| Crystal | Symmetry | Method | Result |
|---|---|---|---|
| Pa2Ge | I4/mcm | ML-r2SCAN | mean linear thermal expansion at 300 K 8.8 ppm/K |
| Hf8Ge2As2IrN8 | Cmmm | ML-r²SCAN, quasi-harmonic to first order | mean linear thermal expansion at 300 K by r2SCAN 6.7 10⁻⁶/K |